Machine-learning estimates for real and hypothetical materials (not simulated directly)

When TlNi14CrO16 (space group Pmmm) is calculated with ML-r²SCAN+U, the electron effective mass m* is 1.32 m0. We ran ML-r²SCAN, without spin-orbit coupling, over all directions on Dy2TeO2 (space group Immm) and found that its electron effective mass m* is 0.82 m0. We ran ML-r²SCAN on SiAgSbPb2O8 (space group P-3) and found that its electron effective mass m* is 0.81 m0. We ran ML-r²SCAN on Li4CaW3O12 (space group P2/c) and found that its electron effective mass m* is 5.9 m0. When Cu2O(PO4) (space group Pnnm) is calculated with ML-r²SCAN, the electron effective mass m* is 2.9 m0. We ran ML-r²SCAN+rVV10 on C13H11N (space group Pc) and found that its electron effective mass m* is 4.3 m0. We ran ML-r²SCAN+rVV10 on iodine monofluoride (space group Cmcm) and found that its electron effective mass m* is 0.79 m0. We ran ML-r²SCAN+U on Na2Li2NiTeS6 (space group P3m1) and found that its electron effective mass m* is 0.58 m0. When SrMgTeAs2 (space group Cmc21) is calculated with ML-r²SCAN+rVV10, the electron effective mass m* is 0.41 m0. When ZnGa2S4 (space group I-4) is calculated with ML-r²SCAN+rVV10, without spin-orbit coupling, over all directions, the electron effective mass m* is 0.263 m0. We ran ML-r²SCAN on sodium hexanitrorhodate(III) (space group R-3m) and found that its electron effective mass m* is 6.5 m0. We ran ML-r²SCAN+U on CuFeInO4 (space group P2/m) and found that its electron effective mass m* is 4.7 m0. When AgNb3O8 (space group Ibam) is calculated with ML-r²SCAN, without spin-orbit coupling, over all directions, the electron effective mass m* is 1.63 m0. We ran ML-r²SCAN on Sr6Y2ScSb3O18 (space group P-1) and found that its electron effective mass m* is 0.51 m0. When TbYAg2Te4 (space group R-3m) is calculated with ML-r²SCAN+rVV10, the electron effective mass m* is 0.64 m0. We ran ML-r²SCAN on ZnSiAg2Ge4Te6S3 (space group Cm) and found that its electron effective mass m* is 0.39 m0. When Cs3ScPu2Te6 (space group C2/m) is calculated with ML-r²SCAN+rVV10, the electron effective mass m* is 16.8 m0. When Rb2Mg2SeS2 (space group C2/m) is calculated with ML-r²SCAN+rVV10, the electron effective mass m* is 0.31 m0. When NiSc2O4 (space group Pnma) is calculated with ML-r²SCAN, the electron effective mass m* is 3.7 m0. We ran ML-r²SCAN+rVV10 on Zr2MoO7 (space group P21) and found that its electron effective mass m* is 3.2 m0. We ran ML-r²SCAN+U on Fe5Ge5H5S8O12 (space group P212121) and found that its electron effective mass m* is 13.7 m0. When Ag3HS2 (space group R-3m) is calculated with ML-r²SCAN, the electron effective mass m* is 0.35 m0. We ran ML-r²SCAN on RbMgIrH4 (space group P21/m) and found that its electron effective mass m* is 0.71 m0. When Ba4ZrN4 (space group P-1) is calculated with ML-r²SCAN, the electron effective mass m* is 0.75 m0.